orthorhombic gadolinium chromite by ML-r²SCAN+U → band gap pressure coefficient 6 meV/GPa
rhombohedral Ca8Mn3O11 (R-3m) by ML-r²SCAN+U → spacing between the uppermost valence band and the next one of like spin 0.000 eV
trigonal BiSiN₃ (P3̄1m), Pb incorporated on the N sublattice, at the allowed chemical potentials that minimize its formation energy by ML-r²SCAN+rVV10 with HSE06 band edges (remark: further charges may be stable) → formation energy E_f of the defect with charge -1 for a Fermi level at the top of the valence band 6.23 eV
tetragonal Ba2Ir4Sn3Ge (P-4m2) by ML-r²SCAN → g(EF) 0.531 per eV per atom
triclinic CaMg2Al2In2As6 (P-1) by ML-r²SCAN + spin-orbit coupling → r²SCAN energy gap with spin-orbit interaction 1.06 eV
monoclinic CdMoO2(PO4) (P21/c) by ML-HSE → optical index n 1.93
orthorhombic YNi2Ir (Pnma) by ML-r²SCAN → r.m.s. Fermi speed 2.40 ×10⁵ m/s
rhombohedral Mg2Sc2Te5 (R3m), Mg vacancy (V(Mg)) by ML-r²SCAN with HSE06 band edges (remark: further charges may be stable) → (0/-1) defect level below the bottom of the conduction band 1.28 eV
Ba3SrY2Sb2O12 (Fm-3m) by ML-r²SCAN + spin-orbit coupling → spin splitting of the valence band 0.00 meV
rhombohedral YNiAuAl (R3m) by ML-r²SCAN → elastic modulus 113 GPa
orthorhombic Ca5In2P6 (Pbam), (010) facet, from the bulk band edges by ML-HSE → CBM depth below vacuum 2.38 eV
Ta5AsPt6 (Cmmm) by ML-r²SCAN → crystallographic density Dx 18.3 g/cc